SrMgMnF₆ (strontium magnesium manganese fluoride) (space group C2/c) / ML-r²SCAN+U and HSE06 / integrated molar absorption coefficient of the strongest IR band 424 km/mol